Machine-learning estimates, not calculations

formula & functional & remark & work of separation W$_{sep}$ [J m⁻²] \\
\hline
Ti$_3$Ge(101) [I$\bar{4}$] on top of InBi(102) [P4/nmm] & ML-r²SCAN+rVV10 & - & 1.93 \\
TiSi$_2$(010) [Fddd] on top of AlF$_3$(11$\bar{2}$0) [R$\bar{3}$c] & ML-r²SCAN+rVV10 & this method failed a lab check: work of separation & 0.66 \\
SmRh(100) [Pm$\bar{3}$m] on top of Al(100) [Fm$\bar{3}$m] & ML-r²SCAN+rVV10 & - & 4.23 \\
Fm-3m LiCl(100) on C2/c GdNbO4(110) & ML-r²SCAN+rVV10 & - & 0.7 \\
ScGe(001) [Cmcm] on top of MoC(10$\bar{1}$0) [P$\bar{6}$m2] & ML-r²SCAN+rVV10 & - & 3.09 \\
PdSi(101) [Pnma] on top of Al(100) [Fm$\bar{3}$m] & ML-r²SCAN+rVV10 & - & 2.41 \\
Re(0001) on a Ti$_5$Si$_3$(10$\bar{1}$0) substrate & ML-r²SCAN+rVV10 & this method has passed no lab check, and failed one on pairs that react & 5.03 \\
AuSn(0001) [P6$_3$/mmc] on top of RbDyO$_2$(10$\bar{1}$4) [R$\bar{3}$m] & ML-r²SCAN+rVV10 & this method failed a lab check: work of separation & 0.86 \\
Pmmn Cu3Sn(021) on Pnma Cr3C2(100) & ML-r²SCAN+rVV10 & - & 3.15 \\
W(110) [Im$\bar{3}$m] on top of Pd$_2$Si(0001) [P$\bar{6}$2m] & ML-r²SCAN+rVV10 & - & 4.11 \\
YbPd(110) [Pm$\bar{3}$m] on top of Lu$_2$Ti$_2$O$_7$(110) [Fd$\bar{3}$m] & ML-r²SCAN+rVV10 & this method failed a lab check: work of separation & 1.53 \\
YCo$_5$(10$\bar{1}$0) [P6/mmm] on top of PbTiO$_3$(100) [Pm$\bar{3}$m] & ML-r²SCAN+rVV10 & this method failed a lab check: work of separation & 2.37 \\
Nb$_3$Ge(100) [Pm$\bar{3}$n] on top of ScAlN$_2$(010) [Pmc2$_1$] [wurtzite (10-10)] & ML-r²SCAN+rVV10 & this method failed a lab check: work of separation & 3.35 \\
Fm-3m Au(110) on P21/c Pt5Se4(001) & ML-r²SCAN+rVV10 & - & 1.43 \\
P21/m Ta2Se3(10-1) on Pm-3n Mo3Ga(110) & ML-r²SCAN+rVV10 & - & 2.15 \\
HfSiS(001) [P4/nmm] on top of MoP$_2$(021) [Cmc2$_1$] & ML-r²SCAN+rVV10 & - & 0.51 \\
CuCl(110) [F$\bar{4}$3m] on top of Cs$_2$S$_3$(010) [Cmc2$_1$] & ML-r²SCAN+rVV10 & - & 0.28 \\
TiW(100) [Fd$\bar{3}$m] [bcc (100)] on top of Rb$_2$TeCl$_6$(100) [Fm$\bar{3}$m] & ML-r²SCAN+rVV10 & this method failed a lab check: work of separation & 0.58 \\
I-42m Cu2HgSiTe4(110) on I4/mcm SrS2(112) & ML-r²SCAN+rVV10 & - & 0.81 \\
ScAl$_3$(100) [Pm$\bar{3}$m] on top of HfN(100) [Fm$\bar{3}$m] & ML-r²SCAN+rVV10 & - & 2 \\
Pd(111) [Fm$\bar{3}$m] on top of ZrO$_2$(101) [P4$_2$/nmc] & ML-r²SCAN+rVV10 & this method failed a lab check: work of separation & 1.4 \\
YbHg(111) [Pm$\bar{3}$m] on top of RbDyO$_2$(0001) [R$\bar{3}$m] & ML-r²SCAN+rVV10 & this method failed a lab check: work of separation & 0.47 \\
V$_6$Si$_5$(010) [Ibam] on top of YMg(100) [Pm$\bar{3}$m] & ML-r²SCAN+rVV10 & - & 3.11 \\
NbSi$_2$(10$\bar{1}$1) [P6$_2$22] on top of Fe(110) [Im$\bar{3}$m] & ML-r²SCAN+rVV10 & - & 4.21 \\